| crystal | method | remark | work of interfacial separation [J m⁻²] |
|---|---|---|---|
| NbP (103) on top of Bi₂Se₃O₁₀ (111̄) | ML-r²SCAN+rVV10 | this method failed a lab check | 0.8 |
| Ir₃Ge₇ (100) on top of HfTe₂ (0001) | ML-r²SCAN+rVV10 | this method failed a lab check | 0.6 |